Estimated by a model fitted to DFT

Q: What does estimated r²SCAN+rVV10 give for Zr5Te6(11-20) grown on AgBr(111) (remark: this method failed a lab check: work of separation)?
A: The work of separation is 1.19 J/m².